Estimated by a model fitted to DFT

We ran ML-HSE06 on a nearest-neighbor pair of Hf in place of one Al atom and Fe replacing an Al atom in α-Al2O3 (remark: shallow levels aren't counted) and found that its energy of the -2/-3 transition below the conduction band bottom is 0.23 eV.

We ran ML-estimated HSE06 on interstitial Li beside a Cu_i interstitial in monoclinic HfO2 [P21/c] (remark: shallow levels aren't counted) and found that its energy of the +4/+3 transition below the conduction band bottom is 5.23 eV.